Estimated by a model fitted to DFT

According to surrogate HSE06 hybrid DFT, Si-site B next to a K interstitial in disilicon dinitride oxide (space group Cmc2_1) has a binding energy (positive if they attract) (B_Si(-1) + K_i(+1) → B_Si–K_i(0)) of 1.14 eV.

At the ML-HSE06 hybrid DFT level, C on Hf's site next to Hf on O's site in HfSiO4 (space group I41/amd) shows a binding energy (positive if they attract) (C_Hf(0) + Hf_O(+2) → C_Hf–Hf_O(+2)) of 4.89 eV.

According to surrogate HSE06 hybrid DFT, Si-site P next to Si-site Zn in beta-silicon nitride has a binding energy (positive if they attract) (P_Si(-1) + Zn_Si(-2) → P_Si–Zn_Si(-3)) of -0.49 eV.

At the ML-estimated HSE06 hybrid DFT level, P-site As next to a vacancy on the P sublattice in cubic indium phosphide (space group F-43m) shows a binding energy (positive if they attract) (between neutral defects) of 0.22 eV.

At the ML-estimated HSE06 hybrid DFT level, Te on O's site next to a vacancy of O in wurtzite ZnO (space group P63mc) shows a binding energy (positive if they attract) (Te_O(0) + v_O(+2) → Te_O–v_O(+2)) of 0.58 eV.

At the ML-predicted HSE06 hybrid DFT level, Mn on Zn's site next to S on Se's site in zinc-blende ZnSe (space group F-43m) shows a binding energy (positive if they attract) (Mn_Zn(+1) + S_Se(0) → Mn_Zn–S_Se(+1)) of 0.2 eV.

According to estimated HSE06 hybrid DFT, Ga-site Ca next to Ga-site Na in hexagonal gallium nitride has a binding energy (positive if they attract) (between neutral defects) of 0.93 eV.

According to surrogate HSE06 hybrid DFT, Ca on In's site next to a vacancy of Zn in InGaZnO4 (space group P2/m) (an ordered alloy) has a binding energy (positive if they attract) (Ca_In(0) + v_Zn(+1) → Ca_In–v_Zn(+1)) of 0.84 eV.